Predictions of a model fitted to DFT for possibly hypothetical materials.

Within ML-r2SCAN with HSE06's shift, amorphous tantalum hafnium titanium aluminum oxide (Hf/(Ta+Hf+Ti+Al) = 0.35, Ti/(Ta+Hf+Ti+Al) = 0.13, Al/(Ta+Hf+Ti+Al) = 0.12) (remark: a learned potential made the glass; this method failed a lab check) is found to have an estimated optical band gap Eg from the Tauc plot of 4.48 eV. amorphous aluminum boron zirconium oxide (B/(Al+B+Zr) = 0.17, Zr/(Al+B+Zr) = 0.05) was studied in ML-r2SCAN with HSE06's shift (remark: a learned potential made the glass; this method failed a lab check), where its estimated optical band gap Eg from the Tauc plot equals 5.76 eV. amorphous hafnium yttrium titanium oxide (Y/(Hf+Y+Ti) = 0.31, Ti/(Hf+Y+Ti) = 0.31) was studied in ML-r2SCAN with HSE06's shift (remark: a learned potential made the glass; this method failed a lab check), where its estimated optical band gap Eg from the Tauc plot equals 4.41 eV. amorphous phosphorus aluminum oxide (Al/(P+Al) = 0.36) was studied in ML-r2SCAN with HSE06's shift (remark: a learned potential made the glass; this method failed a lab check), where its estimated optical band gap Eg from the Tauc plot equals 7.36 eV. Within ML-r2SCAN with HSE06's shift, amorphous Al50Mo27Nb23 oxide (remark: a learned potential made the glass; this method failed a lab check) is found to have an estimated optical band gap Eg from the Tauc plot of 4.09 eV. amorphous B47La40N13 oxide was studied in ML-r2SCAN with HSE06's shift (remark: a learned potential made the glass; this method failed a lab check), where its estimated optical band gap Eg from the Tauc plot equals 5.05 eV. Within ML-r2SCAN with HSE06's shift, amorphous germanium silicon titanium bismuth oxide (Si/(Ge+Si+Ti+Bi) = 0.25, Ti/(Ge+Si+Ti+Bi) = 0.19, Bi/(Ge+Si+Ti+Bi) = 0.06) (remark: a learned potential made the glass; this method failed a lab check) is found to have an estimated optical band gap Eg from the Tauc plot of 4.84 eV. Within ML-r2SCAN with HSE06's shift, amorphous Sb–Te (9 at.% Sb and 91 at.% Te) (remark: a learned potential made the glass; this method failed a lab check) is found to have an estimated optical band gap Eg from the Tauc plot of 0.45 eV. Within ML-r2SCAN with HSE06's shift, amorphous silicon zirconium boron aluminum oxide (Zr/(Si+Zr+B+Al) = 0.22, B/(Si+Zr+B+Al) = 0.21, Al/(Si+Zr+B+Al) = 0.19) (remark: a learned potential made the glass; this method failed a lab check) is found to have an estimated optical band gap Eg from the Tauc plot of 5.78 eV. amorphous Si62Li31B7 oxide was studied in ML-r2SCAN with HSE06's shift (remark: a learned potential made the glass; this method failed a lab check), where its estimated optical band gap Eg from the Tauc plot equals 6.96 eV. Within ML-r2SCAN with HSE06's shift, amorphous Si51Pb36Y13 oxide (remark: a learned potential made the glass; this method failed a lab check) is found to have an estimated optical band gap Eg from the Tauc plot of 4.14 eV. amorphous As4Se78Te18 was studied in ML-r2SCAN with HSE06's shift (remark: a learned potential made the glass; this method failed a lab check), where its estimated optical band gap Eg from the Tauc plot equals 1.06 eV. Within ML-r2SCAN with HSE06's shift, amorphous Si62Hf20Zr18 oxide (remark: a learned potential made the glass; this method failed a lab check) is found to have an estimated optical band gap Eg from the Tauc plot of 5.85 eV. Within ML-r2SCAN with HSE06's shift, amorphous silicon phosphorus germanium oxide (P/(Si+P+Ge) = 0.3, Ge/(Si+P+Ge) = 0.25) (remark: a learned potential made the glass; this method failed a lab check) is found to have an estimated optical band gap Eg from the Tauc plot of 5.80 eV. Within ML-r2SCAN with HSE06's shift, amorphous AlHfSiON (21.6 at.% Al, 15.2 at.% Hf, 3.2 at.% Si, 42 at.% O and 18 at.% N) (remark: a learned potential made the glass; this method failed a lab check) is found to have an estimated optical band gap Eg from the Tauc plot of 4.24 eV. Within ML-r2SCAN with HSE06's shift, amorphous Zr82P13Y5 oxynitride with 24% N (remark: a learned potential made the glass; this method failed a lab check) is found to have an estimated optical band gap Eg from the Tauc plot of 3.69 eV.